Machine-learning estimates for possibly hypothetical materials:

We ran ML-r²SCAN with HSE06 band edges on a native Cd interstitial in Cd2BeSrO4 (space group C2/c) (under the most favorable growth conditions for the defect) (remark: further charges may be stable) and found that its formation energy with the Fermi level at midgap is 1.51 eV.
When Bi2RbP (space group C2) is calculated with ML-r²SCAN+rVV10, the formation energy per atom is -0.25 eV atom⁻¹.
We ran ML-r²SCAN+rVV10 on ZrNI (space group Pmmn) (at 300 K) and found that its lattice contribution to thermal conductivity in the isotopically pure limit is 7.8 W/mK.
We ran ML-r²SCAN+rVV10 on 39.5Ta2O5–26.3Bi2O3–24.6SiO2–9.6La2O3 glass (mol%) (remark: a learned potential made the glass) and found that its Young's modulus (Y) is 71 GPa.
When Ir at infinite dilution in scandium (space group Fm-3m) is calculated with ML-r2SCAN, the impurity solution energy relative to its pure element is -1.87 eV.
When Ta(110)/ZnO(10−10) is calculated with ML-r²SCAN+rVV10 with HSE06 band edges, the Schottky barrier Φ_n is -0.27 eV.
We ran ML-r²SCAN with HSE06 band edges on the interface between Ni4B3 and 3C-SiC(110) (remark: this method failed a lab check) and found that its Schottky barrier Φ_n is 0.61 eV.
We ran ML-r2SCAN on SnRb2F4 (space group Pnma) and found that its static dielectric constant κ is 9.0.
We ran ML-r²SCAN+U on CrCdSnWO8 (space group Cmmm) and found that its formation energy per atom is -1.94 eV atom⁻¹.
We ran ML-r²SCAN+rVV10 with HSE06 band edges on a NiAl(110) contact to single-layer α-In2Se3 (octahedral In down) (remark: this method failed a lab check) and found that its Schottky barrier Φ_n is -0.15 eV.
We ran ML-r²SCAN+rVV10 on the URh2K2Se6(40-1) surface (space group C2/m) (from the bulk band edges) and found that its VBM depth below vacuum is 4.43 eV.
When Bi4SrNa2Si4O16 (space group Iba2) is calculated with ML-r2SCAN, the hole effective mass m_p* is 3.6 m_e.